Within ML-r2SCAN, orthorhombic ScCuAu2 intermetallic (space group Pmmn, #59) is found to have a reflectance at 650 nm of 58.5 %.